Values estimated by a neural network for materials that may not exist.

monolayer ZrS3 on NbC(100) was studied in ML-r²SCAN+rVV10 with HSE06 band edges (remark: this method failed a lab check), where its φ_Bn equals 0.01 eV.
Within ML-r²SCAN, an amorphous SiO2/HfO2 stack with an oxide layer whose cations are 75% tin and 25% phosphorus (remark: a learned potential made the glass; this method failed a lab check; the HfO2 is largely crystalline) is found to have a V_th shift of -0.159 V.
Within ML-r²SCAN, the (110) surface of Ir3PtP2 (I41md) is found to have an electron work function of 5.20 eV.
Within ML-r²SCAN+rVV10, a-Y0.5Hf0.4Al0.1O1.7 (remark: a learned potential made the glass) is found to have a Young's modulus of 129 GPa.
Within ML-r²SCAN+rVV10, monolayer WS2 on Mg(10-10) is found to have a work of separation without relaxation of 0.50 J m-2.
Within ML-r²SCAN, BaIrF5 (C2/c) is found to have a ΔE_f of -2.67 eV per atom.
Within ML-r²SCAN+rVV10, titanium niobium indium telluride (TiNbIn2Te2) (Pmm2) is found to have a plasma frequency of 2.50 eV.
Ga2Ge2O7 (P2_1/c) was studied in ML-r²SCAN+rVV10, where its electron effective mass m* equals 0.32 m0.
Within ML-r²SCAN+rVV10 with HSE06 band edges, Fm-3m Au(111) on top of Fm-3m BaTe(100) (remark: this method failed a lab check) is found to have a φ_Bn of 0.81 eV.
A neutral O vacancy in Zn2SeO (P3m1) (O-rich) was studied in ML-r²SCAN, where its formation energy E_f equals 3.78 eV.
Within ML-r²SCAN+rVV10, bismuth scandium oxide (BiScO3) (P2_1/m) (at 300 K) is found to have a κ_L (isotopically pure) of 5.3 W m⁻¹ K⁻¹.
Within ML-r²SCAN+rVV10, C16H11OCl (Pna21) is found to have an electron effective mass m* of 5.8 m0.
a bilayer of CaGa2S4 was studied in ML-r²SCAN+rVV10 (remark: this method failed a lab check), where its work of adhesion (W_ad) equals 0.292 J m-2.
Within an ML model of a dielectric-dependent hybrid with spin–orbit coupling, the LaAlxSc1−xO3 (x = 0.5)/NaTaxNb1−xO3 (x = 0.5) heterojunction, coherently strained to (001)-oriented LaAl0.75Sc0.25O3 (remark: this method failed a lab check) is found to have a conduction band offset (NaTa0.5Nb0.5O3 relative to LaAl0.5Sc0.5O3) of -2.60 eV.
Within ML-r²SCAN, CaAsO3 (P-1) is found to have a bulk modulus K of 57 GPa.